According to ML-r2SCAN+rVV10 with HSE06 band edges, monolayer GeS on NbSe2 (remark: this method failed a lab check) has an n-type SBH of 2.1 eV.